orthorhombic Rh3NiPd2GaAl2 (Amm2, no. 38) was studied in ML-DFT-r2SCAN, where its predicted bandgap energy equals 0.00 eV.